Estimated by a model fitted to DFT

Compound; Case; Theory; Migration barrier [eV]
CdTe; antimony interstitial migration, singly negative; surrogate r²SCAN; 0.65
ordered zinc-blende SiGe; vanadium interstitial migration, triply positive; ML-estimated HSE06; 1.37
zinc-blende ZnS; arsenic interstitial migration, singly negative; ML-HSE06; 0.85
bulk 2H-WS2; vanadium interstitial migration, doubly positive; surrogate r²SCAN; 1.36
4H-SiC; strontium interstitial migration, doubly positive; estimated r²SCAN; 2.13
α-quartz SiO2; iron interstitial migration, net charge 0; ML-predicted r²SCAN; 0.38
bixbyite In2O3; migration of the Ag_In–Va_In pair, net charge -5; ML-estimated r²SCAN; 2.04
rhombohedral YOF; migration of the Fe_Y–Va_Y pair, triply negative; ML-estimated HSE06; 2.87